A fitted model's guesses for known or invented materials:

Task: estimate the ML-r²SCAN result for In4P2Te3 in Imm2.
Answer: κ_L (avg., isotopically pure, 300 K, r2SCAN-BTE) 3.6 W/(m·K)